Predictions of a model fitted to DFT (not first-principles results):

Compound & Theory & Remark & Separation work [J m⁻²] \\
\hline
two-layer TaTiTe$_2$ slab & ML-r2SCAN+rVV10 & this method failed a lab check & 0.427 \\
two-layer PdTeSe slab & ML-r2SCAN+rVV10 & this method failed a lab check & 0.597 \\